Rough figures, taken from calculations and perturbed at random

4H-SiC [P63mc], B on C's site next to Sc on Si's site / approximate HSE06 hybrid DFT (remark: B_C–Sc_Si(+3) can rearrange into a lower defect; B_C–Sc_Si(+3) has rearranged away from the named sites; B_C–Sc_Si can rearrange into a lower defect) / binding energy E<sub>b</sub> for B<sub>C</sub><sup>+</sup> + Sc<sub>Si</sub><sup>0</sup> + 2 h⁺ → (B<sub>C</sub>-Sc<sub>Si</sub>)<sup>3+</sup> (positive = bound) 2.19 eV
corundum (Al<sub>2</sub>O<sub>3</sub>), N–Hf defect pair (N<sub>O</sub>–Hf<sub>Al</sub>) / approximate HSE06 hybrid DFT / binding energy E<sub>b</sub> for Hf<sub>Al</sub><sup>+</sup> + N<sub>O</sub><sup>+</sup> → (Hf<sub>Al</sub>-N<sub>O</sub>)<sup>2+</sup> (positive = bound) -0.11 eV
baddeleyite-type HfO<sub>2</sub>, vacancy–W defect pair (V<sub>O</sub>–W<sub>Hf</sub>) / approximate HSE06 hybrid DFT / binding energy E<sub>b</sub> for W<sub>Hf</sub><sup>+</sup> + V<sub>O</sub><sup>2+</sup> → (W<sub>Hf</sub>-V<sub>O</sub>)<sup>3+</sup> (positive = bound) -0.04 eV
ordered Hf<sub>0.5</sub>Zr<sub>0.5</sub>O<sub>2</sub> [Pc], Ta–La defect pair (Ta<sub>Hf</sub>–La<sub>Zr</sub>), an ordered alloy / approximate HSE06 hybrid DFT / binding energy E<sub>b</sub> for neutral defects (positive = bound) 3.84 eV
monoclinic ZrO<sub>2</sub>, N–La defect pair (N<sub>O</sub>–La<sub>Zr</sub>) / approximate HSE06 hybrid DFT (remark: the host may rearrange around La_Zr–N_O(+5); La_Zr–N_O(+5) may not be converged) / binding energy E<sub>b</sub> for La<sub>Zr</sub><sup>0</sup> + N<sub>O</sub><sup>5+</sup> → (La<sub>Zr</sub>-N<sub>O</sub>)<sup>5+</sup> (positive = bound) 1.57 eV
wurtzite GaN [P63mc], Fe on Ga's site next to In on Ga's site / approximate HSE06 hybrid DFT / binding energy E<sub>b</sub> for Fe<sub>Ga</sub><sup>-</sup> + In<sub>Ga</sub><sup>0</sup> → (Fe<sub>Ga</sub>-In<sub>Ga</sub>)<sup>-</sup> (positive = bound) 0.63 eV
α-quartz SiO<sub>2</sub>, K–C defect pair (K<sub>i</sub>–C<sub>O</sub>) / approximate HSE06 hybrid DFT (remark: C_O–K_i(+2) may not be converged) / binding energy E<sub>b</sub> for C<sub>O</sub><sup>+</sup> + K<sub>i</sub><sup>+</sup> → (C<sub>O</sub>-K<sub>i</sub>)<sup>2+</sup> (positive = bound) 0.71 eV
Si, Pt–B defect pair (Pt<sub>Si</sub>–B<sub>Si</sub>) / approximate HSE06 hybrid DFT / binding energy E<sub>b</sub> for B<sub>Si</sub><sup>-</sup> + Pt<sub>Si</sub><sup>0</sup> → (B<sub>Si</sub>-Pt<sub>Si</sub>)<sup>-</sup> (positive = bound) 0.52 eV